# Output of a DFT surrogate

Calculations on K3RbTl2H6 (P-3m1, No. 164) with ML-r2SCAN+rVV10 yield a hole mass (along c) of 0.5 m_e.